Estimates for ideal, clean interfaces

At the ML-estimated r2SCAN+rVV10 level, FeCo(110)/CuBSe2(110) (remark: this method failed a lab check: work of separation) shows an ideal work of separation (W_sep) of 2.02 J/m2.
According to ML-estimated r2SCAN+rVV10, P4/mmm CoPt(100) on Pnma CaTiO3(001) (remark: this method failed a lab check: work of separation) has an ideal work of separation (W_sep) of 1.65 J/m2.
According to ML-estimated r2SCAN+rVV10, SrSn(010)/Ta3B2(111) has an ideal work of separation (W_sep) of 1.68 J/m2.
According to ML-estimated r2SCAN+rVV10, NiSi(011)/Cu2CdSiS4(010) (remark: this method failed a lab check: work of separation) has an ideal work of separation (W_sep) of 1.07 J/m2.
At the ML-estimated r2SCAN+rVV10 level, a Ce(001)/corundum-type Al2O3(01−12) stack (remark: this method failed a lab check: a work of adhesion's change between two substrates) shows a separation work of 1.77 J/m2.
According to ML-estimated r2SCAN+rVV10, ZrRu(100)/Mo2C(010) has an ideal work of separation (W_sep) of 4.63 J/m2.
At the ML-estimated r2SCAN+rVV10 level, R3m NiS(11-20) on Fd-3m Lu2Ti2O7(110) (remark: this method failed a lab check: work of separation) shows an ideal work of separation (W_sep) of 0.6 J/m2.
At the ML-estimated r2SCAN+rVV10 level, P-421m BaTe3(001) on Fm-3m LaN(100) shows an ideal work of separation (W_sep) of 0.72 J/m2.
According to ML-estimated r2SCAN+rVV10, P63/mmc C(0001) on Pn-3m Cu2O(110) (remark: this method failed a lab check: work of separation) has an ideal work of separation (W_sep) of 0.65 J/m2.
According to ML-estimated r2SCAN+rVV10, NiSb(10-10)/In(101) has an ideal work of separation (W_sep) of 1.3 J/m2.
According to ML-estimated r2SCAN+rVV10, Cmcm Pd3Te2(110) on F-43m AlP(111)B (remark: this method failed a lab check: work of separation) has an ideal work of separation (W_sep) of 1.68 J/m2.
According to ML-estimated r2SCAN+rVV10, CaMg2As2(10-11)/SrZn2As2(10-11) has an ideal work of separation (W_sep) of 1.28 J/m2.
According to ML-estimated r2SCAN+rVV10, AlP(110)/SrN2O6(110) has an ideal work of separation (W_sep) of 0.58 J/m2.
At the ML-estimated r2SCAN+rVV10 level, Ta3Al2C(100)/MnSb(10-10) shows an ideal work of separation (W_sep) of 2.48 J/m2.
According to ML-estimated r2SCAN+rVV10, ZrTe(10-11)/Ca3V2O8(100) (remark: this method failed a lab check: work of separation) has an ideal work of separation (W_sep) of 1.68 J/m2.
At the ML-estimated r2SCAN+rVV10 level, BaPdS2(110)/ZnO(0001)A shows an ideal work of separation (W_sep) of 1.23 J/m2.